Surrogate-model predictions

4H-carborundum (P6_3mc), defect pair of magnesium incorporated on the silicon sublattice and zirconium incorporated on the silicon sublattice
functional: estimated HSE06
remark: shallow levels aren't counted
(-/0) level relative to the valence band maximum: 0.66 eV